Machine-learning estimates, not calculations

compound & space group & system & theory & remark & transition level above valence band (+2/+1) [eV] \\
\hline
alpha-Al2O3 & R-3c & Be on Al's site next to Ca on Al's site & surrogate HSE & shallow levels aren't counted & 0.28 \\